Estimates for ideal, clean interfaces

film of MnPd(110) on ZrTe(10-10) / ML-r²SCAN+rVV10 / work of separation: 1.4 J/m²
film of LiNbO2(0001) on Cr2O3(0001) / ML-r²SCAN+rVV10 / work of separation: 2.3 J/m²
film of ZrTe(10-10) on Bi2Ru2O7(111) / ML-r²SCAN+rVV10 / work of separation: 0.6 J/m²
film of TaB2(10-11) on ErSb(100) / ML-r²SCAN+rVV10 / work of separation: 1.7 J/m²
film of Ni2Si(100) on CaMg2N2(10-11) / ML-r²SCAN+rVV10 (remark: this method failed a lab check: work of separation) / work of separation: 2.2 J/m²
film of Tm(10-11) on Mo2GaC(0001) / ML-r²SCAN+rVV10 / work of separation: 3.9 J/m²
film of Al(110) on ThN(100) / ML-r²SCAN+rVV10 / work of separation: 1.7 J/m²
C2/m TiO(20-1) on I4/mmm ZrAl3(001) / ML-r²SCAN+rVV10 / work of separation: 2.2 J/m²